# Predictions of a model fitted to DFT for real and hypothetical materials (not calculations)

## LiPrO2 (P21/c), Ca on Pr's site
ML-r2SCAN with HSE06 band edges results
remark: further charges may be stable; 4f levels left out
(0/-1) charge transition level above the VBM: 0.69 eV

## AgTaO3 (Cm, no. 8), W incorporated on the Ta sublattice (WTa)
ML-r2SCAN with HSE06 band edges results
remark: further charges may be stable
(0/-1) charge transition level above the VBM: 3.19 eV

## GaAsO4 (P3121), Mg on Ga's site
ML-HSE results
remark: further charges may be stable
(0/-1) charge transition level above the VBM: 1.25 eV

## Mg3AlN3 (P2_1/c, no. 14), interstitial N (N_i)
ML-HSE results
remark: further charges may be stable
(0/-1) charge transition level above the VBM: 2.12 eV

## InSbS3 (Pnma, no. 62), C incorporated on the Sb sublattice (CSb)
ML-r2SCAN+rVV10 with HSE06 band edges results
remark: further charges may be stable
(0/-1) charge transition level above the VBM: 0.76 eV

## ZnSnTe2 (Pmn2_1, no. 31), Zn-on-Te antisite defect (ZnTe)
ML-r2SCAN+rVV10 with HSE06 band edges results
remark: further charges may be stable
(0/-1) charge transition level above the VBM: 0.57 eV

## chalcopyrite CdSiSb2, Al incorporated on the Si sublattice (AlSi)
ML-DD-RSH-CAM results
remark: further charges may be stable
(0/-1) charge transition level above the VBM: 0.00 eV

## Ag2BeSnS4 (I-42m), Ag vacancy
ML-HSE results
remark: further charges may be stable
(0/-1) charge transition level above the VBM: 0.12 eV